Within ML-DFT (r2SCAN), the a-SiO$_2$/a-HfO$_2$ heterostructure with a ternary oxide interlayer of 50 cation% Nb and 50 cation% Sn (remark: a learned potential made the glass; this method failed a lab check; the HfO2 is largely crystalline) is found to have a ΔV$_{th}$ of -0.159 V.

ScIn$_3$ in contact with O-terminated diamond(111) was studied in ML-r²SCAN with HSE06 band edges (remark: this method failed a lab check), where its Schottky barrier to the conduction band equals 4.14 eV.

Within ML-r²SCAN+rVV10, Sr$_4$MgTe$_5$ (P$\bar{6}$m2, hexagonal) is found to have a mean linear CTE at 300 K of 15.2 ppm/°C.

bilayer MgAsSe3 was studied in ML-r²SCAN+rVV10 (remark: this method failed a lab check), where its ideal work of separation equals 0.242 J m⁻².

glassy Al$_{0.54}$Y$_{0.28}$Si$_{0.18}$O$_{1.59}$ was studied in an ML model of a learned potential, where its density equals 3.52 g/cm³.

ScTaON$_2$ (C2/m, monoclinic) was studied in ML-r²SCAN+U+rVV10 and HSE06, where its ion-clamped dielectric constant equals 6.73.

C10H12CuN2O8Cl2 (P21/c) was studied in ML-r²SCAN+rVV10, where its effective mass of holes equals 11.0 m₀.

KHf$_2$(AsO$_4$)$_3$ (R$\bar{3}$c, rhombohedral) was studied in ML-r²SCAN+rVV10, where its bulk modulus B equals 94 GPa.

Within ML-DFT (r2SCAN), Al$_3$Zr$_3$Ge$_2$P (Cmm2, orthorhombic) is found to have a Drude plasma frequency of 3.02 eV.

a (110)-oriented In$_2$TeS$_2$ surface (I4$_1$md, tetragonal) was studied in ML-DFT (r2SCAN), where its VBM depth below vacuum equals 5.78 eV.

WSi$_2$N$_4$ monolayer contacted by Zr(0001) was studied in ML-r²SCAN+rVV10, where its W$_{ad}$ (unrelaxed) equals 0.79 J m⁻².

Paired Ga-on-Lu and Lu-on-Ga antisites in LuGaS$_3$ (Ama2, orthorhombic) (charge: 0) was studied in ML-r²SCAN+rVV10, where its site-exchange energy for two neighboring atoms equals 1.48 eV.

An isolated Ge solute atom in Au (Fm$\bar{3}$m, cubic) was studied in ML-DFT (r2SCAN), where its solution energy relative to the elemental solute equals 0.65 eV.

Within ML-DFT (r2SCAN), the (100) surface of MgZrAgAu (F-43m) is found to have an electron work function of 4.14 eV.

the a-Hf$_{0.9}$Zr$_{0.1}$O$_2$/MoSe$_2$ monolayer heterojunction was studied in ML-r²SCAN with hybrid band edges (remark: a learned potential made the glass; this method failed a lab check), where its ΔE$_c$ (insulator minus the semiconductor) equals 1.85 eV.

non-crystalline GaInCaOx (Ga:In:Ca = 76:16:8) was studied in ML-r²SCAN+rVV10 (remark: a learned potential made the glass), where its energy of formation equals -2.05 eV atom⁻¹.